Machine-learning estimates, not calculations

pyrochlore Ca2Ta2O7 (110) deposited on antiperovskite Sr3BiN (110) | ML-r2SCAN+rVV10 | work of interfacial separation 0.98 J m⁻²
orthorhombic Pd7Se4 (110) deposited on fcc Cu (100) | ML-r2SCAN+rVV10 | work of interfacial separation 2.62 J m⁻²
tetragonal MnPd (110) deposited on rhombohedral MoB2 (10-14) | ML-r2SCAN+rVV10 | work of interfacial separation 3.27 J m⁻²
cubic LaPd3 (100) deposited on trigonal Pr2O2Se (0001) | ML-r2SCAN+rVV10 (remark: this method failed a lab check: work of separation) | work of interfacial separation 1.42 J m⁻²
Au (111) deposited on CaZrO3 (001) | ML-r2SCAN+rVV10 (remark: this method failed a lab check: a work of adhesion's change between two substrates) | work of separation (WoS) 0.86 J m⁻²
cubic Ba3SnO (100) deposited on fcc Rh (100) | ML-r2SCAN+rVV10 | work of interfacial separation 2.75 J m⁻²
Pt (001) deposited on N-ended tungsten carbide-type TaN (10−12) | ML-r2SCAN+rVV10 (remark: this method has passed no lab check, and failed one on pairs that react) | work of separation (WoS) 2.64 J m⁻²
cubic Ir (100) deposited on tetragonal AgTaF6 (001) | ML-r2SCAN+rVV10 (remark: this method failed a lab check: work of separation) | work of interfacial separation 1.08 J m⁻²
CuAu(101) on GeO2(101) (rutile structure) | ML-r2SCAN+rVV10 (remark: this method failed a lab check: a work of adhesion's change between two substrates) | work of separation (WoS) 1.04 J m⁻²
Mg (0001) deposited on BiOCl (001) | ML-r2SCAN+rVV10 (remark: this method failed a lab check: a work of adhesion's change between two substrates) | work of separation (WoS) 0.33 J m⁻²
pyrochlore Bi2Ru2O7 (100) deposited on cubic Ni3Ge (100) | ML-r2SCAN+rVV10 | work of interfacial separation 2.48 J m⁻²
C15 YPt2 (110) deposited on hexagonal Tm (0001) | ML-r2SCAN+rVV10 | work of interfacial separation 3.82 J m⁻²
body-centered tetragonal In (110) deposited on cubic InAs (110) | ML-r2SCAN+rVV10 (remark: this method failed a lab check: work of separation) | work of interfacial separation 0.77 J m⁻²
tetragonal GeO2 (100) deposited on loellingite FeAs2 (010) | ML-r2SCAN+rVV10 | work of interfacial separation 0.6 J m⁻²
monoclinic Co2Al9 (001) deposited on cubic TiIr3 (100) | ML-r2SCAN+rVV10 | work of interfacial separation 7 J m⁻²
tetragonal BaHfN2 (001) deposited on cubic SrO (100) | ML-r2SCAN+rVV10 | work of interfacial separation 0.49 J m⁻²
marcasite-type CuSe2 (010) deposited on rhombohedral RbLuSe2 (10-14) | ML-r2SCAN+rVV10 (remark: this method failed a lab check: work of separation) | work of interfacial separation 0.43 J m⁻²
fcc Cu (100) deposited on orthorhombic Sr3P4 (010) | ML-r2SCAN+rVV10 (remark: this method failed a lab check: work of separation) | work of interfacial separation 1.34 J m⁻²
tetragonal TaAs (103) deposited on rock-salt NiO (100) | ML-r2SCAN+rVV10 (remark: this method failed a lab check: work of separation) | work of interfacial separation 1.13 J m⁻²
cubic Nb3Ge (100) deposited on tetragonal WO3 (001) | ML-r2SCAN+rVV10 (remark: this method failed a lab check: work of separation) | work of interfacial separation 2.88 J m⁻²
tetragonal BaNb4O6 (100) deposited on tetragonal AgGaSe2 (110) | ML-r2SCAN+rVV10 (remark: this method failed a lab check: work of separation) | work of interfacial separation 1.52 J m⁻²
tetragonal CuAl2 (110) deposited on cubic TiIr3 (111) | ML-r2SCAN+rVV10 | work of interfacial separation 4.79 J m⁻²
orthorhombic Ir2Si (001) deposited on cubic VH2 (111) | ML-r2SCAN+rVV10 | work of interfacial separation 2.75 J m⁻²
hexagonal Mn5Ge3 (10-10) deposited on pyrochlore Bi2Ir2O7 (100) | ML-r2SCAN+rVV10 | work of interfacial separation 2.15 J m⁻²